Approximate values: calculated results with some random noise added.

Estimated binding energy (positive if they attract) (between neutral defects) for F on O's site next to Hf on La's site in hexagonal La2O3 (P-3m1) (remark: a level of F_O(0) may be missing; a level of Hf_La(0) may be missing) (approximate HSE06): 0.4 eV.
Density functional theory with approximate HSE06 puts the binding energy (positive if they attract) (between neutral defects) for a pair made of a Mg dopant on a Hf site and an Y dopant on a Hf site in HZO (HfZrO4) (Pc, atomically ordered alloy) (remark: Mg_Hf–Y_Hf can rearrange into a lower defect; the host may rearrange around Mg_Hf(0)) at 1.2 eV.
According to approximate HSE06, the binding energy (positive if they attract) (between neutral defects) for a pair made of a Ge dopant on an In site and a Mo dopant on an In site in c-indium oxide equals about -0.69 eV.
The approximate HSE06 number for the binding energy (positive if they attract) (between neutral defects) of a pair made of a Sn dopant on a Ga site and a vacant O site in β-gallium oxide is about 0.21 eV.
Checked the approximate HSE06 binding energy (positive if they attract) (between neutral defects) for N on S's site next to N on S's site in 2H-MoS2 (P63/mmc) and got 0.31 eV.
Evaluating the binding energy (positive if they attract) (between neutral defects) for a pair made of a Si dopant on a Hf site and a vacant O site in HZO (HfZrO4) (Pc, atomically ordered alloy) with approximate HSE06 gives 0.11 eV.
The entry for a pair made of a Fe dopant on a Ga site and a Sc dopant on a Ga site in gallium nitride (GaN) records the approximate HSE06 binding energy (positive if they attract) (between neutral defects) as -0.03 eV.
